Output of a DFT surrogate for known or invented materials (not simulated directly)

Formula	Symmetry	Theory	Predicted band gap [eV]
ThSrCs₂O₄	P2/m, no. 10	ML-DD-r2SCANH with spin-orbit coupling	5.03
TiLaBrF₆	Pnma, no. 62	ML-hybrid DFT (HSE06)	3.43
MgNb2V2O8	P21212	ML-hybrid DFT (HSE06)	1.84
CdMg₂S₃	Cmc2₁, no. 36	ML-G0W0 with spin-orbit coupling	4.40
YSc3Te2	C2/m	ML-hybrid DFT (HSE06)	0.00
C8H2O3Cl2	C2/c	ML-hybrid DFT (HSE06)	3.53
RaLuAcSnO6	F-43m	ML-PBE0	5.94
In₂NaRbTe₄	P4/mcc, no. 124	ML-hybrid DFT (HSE06)	1.54